Machine-learning estimates, not calculations

[ML-estimated r²SCAN+rVV10] cubic RuAl(100) deposited on tetragonal HfSiO₄(110) (remark: this method failed a lab check: work of separation): work of separation = 1.55 J/m²
[ML-estimated r²SCAN+rVV10] Pnma BaCeO3(010) on I-42d MgGeAs2(001): work of separation = 1.03 J/m²
[ML-estimated r²SCAN+rVV10] Ni(111)/Sr-terminated SrZrO₃(101) stack (remark: this method failed a lab check: a work of adhesion's change between two substrates): work of separation = 1.41 J/m²
[ML-estimated r²SCAN+rVV10] P63mc AlN(0001)A on P-3m1 MgO2H2(0001): work of separation = 0.66 J/m²
[ML-estimated r²SCAN+rVV10] W(110) (Im3̄m) deposited on tetragonal AgGaS₂(110) (remark: this method failed a lab check: work of separation): work of separation = 2.79 J/m²
[ML-estimated r²SCAN+rVV10] tetragonal Sn(101) deposited on orthorhombic Rh₂O₃(001) (remark: this method failed a lab check: work of separation): work of separation = 2.33 J/m²
[ML-estimated r²SCAN+rVV10] Pt₃Sn(111)/rutile-type GeO₂(110) stack (remark: this method failed a lab check: a work of adhesion's change between two substrates): work of separation = 0.86 J/m²
[ML-estimated r²SCAN+rVV10] SnSe(010) (Cmcm) deposited on orthorhombic Sr₃As₄(110): work of separation = 0.6 J/m²
[ML-estimated r²SCAN+rVV10] orthorhombic PtSi(101) deposited on tetragonal K₂PtCl₄(100) (remark: this method failed a lab check: work of separation): work of separation = 0.34 J/m²
[ML-estimated r²SCAN+rVV10] hexagonal NbSe₂(0001) deposited on tetragonal Bi₂O₂Se(101) (remark: this method failed a lab check: work of separation): work of separation = 0.46 J/m²
[ML-estimated r²SCAN+rVV10] Ga(010)/Nb₂O₅(100) stack (remark: this method failed a lab check: a work of adhesion's change between two substrates): work of separation = 0.74 J/m²
[ML-estimated r²SCAN+rVV10] tetragonal MnPt(001) deposited on monoclinic CuAl(001): work of separation = 3.66 J/m²
[ML-estimated r²SCAN+rVV10] orthorhombic Pd₇Se₄(010) deposited on rhombohedral Ba₂NF(011̄2) (remark: this method failed a lab check: work of separation): work of separation = 1.42 J/m²
[ML-estimated r²SCAN+rVV10] hexagonal Ta₅N₆(0001) deposited on rhombohedral TlSbTe₂(0001) (remark: this method failed a lab check: work of separation): work of separation = 1.57 J/m²
[ML-estimated r²SCAN+rVV10] cubic TiPtSn(110) deposited on rhombohedral LaAlO₃(101̄4): work of separation = 1.79 J/m²
[ML-estimated r²SCAN+rVV10] Au(001)/Zr-terminated ZrB₂(0001) stack (remark: this method has passed no lab check, and failed one on pairs that react): work of separation = 4.3 J/m²
[ML-estimated r²SCAN+rVV10] Fm-3m Rb2Se(110) on Pm-3m KTaO3(110): work of separation = 0.78 J/m²
[ML-estimated r²SCAN+rVV10] cubic Rh(111) deposited on orthorhombic Ta₅B₆(010): work of separation = 6.65 J/m²
[ML-estimated r²SCAN+rVV10] cubic VRh₃(100) deposited on tetragonal ZnGeAs₂(100) (remark: this method failed a lab check: work of separation): work of separation = 3.11 J/m²
[ML-estimated r²SCAN+rVV10] rhombohedral LaCuO₃(112̄0) deposited on rhombohedral SrCN₂(011̄2) (remark: this method failed a lab check: work of separation): work of separation = 1.06 J/m²
[ML-estimated r²SCAN+rVV10] tetragonal IrO₂(101) deposited on hexagonal WB₂(0001): work of separation = 5.32 J/m²
[ML-estimated r²SCAN+rVV10] P42/mnm FeF2(101) on I41/amd HfSiO4(110): work of separation = 1.71 J/m²
[ML-estimated r²SCAN+rVV10] cubic Co(110) deposited on cubic Ca(100): work of separation = 2.63 J/m²
[ML-estimated r²SCAN+rVV10] cubic ThTe(100) deposited on hexagonal Cr₂AlC(0001): work of separation = 3.9 J/m²